Surrogate-model predictions

We ran ML-predicted r2SCAN+rVV10 on rhombohedral RbErS2(0001) covered by cubic GaP(111)B and found that its work of separation is 0.58 J/m².
We ran ML-predicted r2SCAN+rVV10 on Li(110) on top of CaO(001) (remark: this method failed a lab check: a work of adhesion's change between two substrates) and found that its work of separation is 0.72 J/m².